- SnNiBa (space group P2_1/c): ML-r2SCAN meta-GGA plasma frequency ωp 1.79 eV
- Ba2Al5Cu5Au3 (space group C2/m): ML-r2SCAN meta-GGA plasma frequency ωp 4.13 eV
- PdAu3P (space group Cmcm): ML-r2SCAN meta-GGA plasma frequency ωp 4.41 eV
- HfMnTi (space group P63/mmc): ML-r2SCAN meta-GGA plasma frequency ωp 2.86 eV
- AuCa6N (space group C2/m): ML-r2SCAN, from the Fermi surface ⟨ωp⟩ 2.79 eV
- Cr6PdSb2 (space group P-62m): ML-r2SCAN meta-GGA plasma frequency ωp 2.21 eV
- GaIn2Mg6 (space group P-62m): ML-r2SCAN meta-GGA plasma frequency ωp 5.63 eV
- Ni4Ge3Sn (space group P21/m): ML-r2SCAN meta-GGA plasma frequency ωp 5.09 eV
- Sr2Ni3PdSn4 (space group P-4m2): ML-r2SCAN meta-GGA plasma frequency ωp 4.51 eV
- MgScGaCu2PtAu2 (space group P4/mmm): ML-r2SCAN meta-GGA plasma frequency ωp 6.04 eV
- Ca5InSiNi (space group P4_2/mcm): ML-r2SCAN meta-GGA plasma frequency ωp 2.46 eV
- NiSnTi3 (space group Pm-3m): ML-r2SCAN, from the Fermi surface ⟨ωp⟩ 2.03 eV
- AuAg2Sr3 (space group Cmmm): ML-r2SCAN meta-GGA plasma frequency ωp 5.22 eV
- YbRh2Si2 (space group P2/m): ML-r2SCAN meta-GGA plasma frequency ωp 2.93 eV
- Tm2W7Zn3 (space group P6/mmm): ML-r2SCAN meta-GGA plasma frequency ωp 3.66 eV
- Sc6Ge5 (space group Ama2): ML-r2SCAN meta-GGA plasma frequency ωp 2.09 eV
- CaMgAlIn2 (space group I4mm): ML-r2SCAN meta-GGA plasma frequency ωp 4.59 eV
- ZrMgLi (space group P4/nmm): ML-r2SCAN, from the Fermi surface ⟨ωp⟩ 3.64 eV
- Ga2ZnMg5 (space group I4/mcm): ML-r2SCAN meta-GGA plasma frequency ωp 5.40 eV
- NdFe2P12Ru2 (space group P6_3mc): ML-r2SCAN meta-GGA plasma frequency ωp 1.38 eV
- GaRhRuTa (space group Pca2_1): ML-r2SCAN meta-GGA plasma frequency ωp 3.49 eV
- CuFeMn6Hf2 (space group Pmn2_1): ML-r2SCAN meta-GGA plasma frequency ωp 1.52 eV
- Pt4AgMg5YBa5 (space group R3): ML-r2SCAN meta-GGA plasma frequency ωp 2.32 eV
- Sr6MgGe5 (space group C2/m): ML-r2SCAN meta-GGA plasma frequency ωp 1.31 eV
- Y12CuRh2S11 (space group F-43m): ML-r2SCAN meta-GGA plasma frequency ωp 1.97 eV
- Sn4In3Zn2Zr9 (space group R32): ML-r2SCAN meta-GGA plasma frequency ωp 2.45 eV
- Hf2Mg4Al8H2Pd5 (space group P4/nmm): ML-r2SCAN meta-GGA plasma frequency ωp 4.19 eV
- In4Co2Mg (space group R-3m): ML-r2SCAN meta-GGA plasma frequency ωp 3.22 eV
- CoPd5In9 (space group F-43m): ML-r2SCAN meta-GGA plasma frequency ωp 4.70 eV
- In5Pt2La5 (space group C2/m): ML-r2SCAN meta-GGA plasma frequency ωp 2.60 eV
- Sc2Mn5 (space group P4/mbm): ML-r2SCAN meta-GGA plasma frequency ωp 1.78 eV
- InCo2Np2 (space group P4/mbm): ML-r2SCAN meta-GGA plasma frequency ωp 2.42 eV